## Y2CuGe2 (space group C2/m), neutral Y vacancy, Y-rich
ML-DFT-HSE06 results
defect formation energy: 3.39 eV

## Sr2GeTe2S2 (space group P21/m)
ML-r²SCAN+rVV10 results
me*: 0.40 m_e

## Zr0.73Nb0.27O2.135 glass
ML-r²SCAN+rVV10 results
remark: a learned potential made the glass
energy of formation: -3.42 eV/atom

## C-Si-H glass (32 at.% Si and 25 at.% H, balance C, mass density 2.104 g cm⁻³)
ML-r²SCAN+rVV10 results
remark: a learned potential made the glass
energy of formation: 0.13 eV/atom

## Sm2Lu3O9H3 (space group Pnma, #62)
ML-DD-RSH-CAM with spin-orbit coupling results
remark: 4f levels left out
estimated band gap: 7.09 eV

## C (space group R-3m), C migration by the vacancy mechanism, path: the easiest
ML-r²SCAN on a learned potential's paths results
migration energy ΔEm: 1.26 eV

## Mn3Ag intermetallic (space group Cmcm, #63), (001) face
ML-DFT-PBEsol results
vacuum work function: 4.46 eV

## Bi2SiTe4 (space group R-3m, #166)
ML-DFT-r2SCAN results
average linear thermal expansion coefficient at 300 K: 20.5 ppm/°C

## ordered CdGeAs0.5P1.5 (space group C2, #5), K interstitial
an ML model of the study of a defect (r²SCAN, against HSE06's band edges) results
remark: further charges may be stable
defect formation energy at mid-gap under the most favorable growth conditions: 3.19 eV

## langasite-type Ba3Zn3(TeO6)(PO4)2
ML-DFT-HSE06 results
estimated band gap: 5.03 eV

## Mg3NiGa3 (space group C2/m), (20-1) surface
ML-DFT-r2SCAN results
vacuum work function: 3.60 eV

## Ge0.84375Si0.15625/Sn0.0625Si0.9375 interface, coherently strained to (001)-oriented Si0.25Ge0.75
ML-HSE06 + spin-orbit coupling results
remark: this method failed a lab check
ΔEv (Si0.15625Ge0.84375 relative to Si0.9375Sn0.0625): 0.42 eV

## Mg3AlN3 (space group P63/mmc), neutral Mg vacancy, Mg-rich
ML-DFT-r2SCAN results
defect formation energy: 4.75 eV

## Ni2GeO4 (space group Fddd)
ML-DFT-r2SCAN results
remark: without LO-TO splitting
highest Γ-point phonon frequency: 784 cm⁻¹

## 1L PdSe2/MoSi2(110) interface
ML-r²SCAN+rVV10 with HSE06 band edges results
remark: this method failed a lab check
barrier height ΦBn: 0.82 eV

## Ni(111) in contact with scheelite-type SrMoO4(001)
ML-r²SCAN+rVV10 with HSE06 band edges results
barrier height ΦBn: 0.99 eV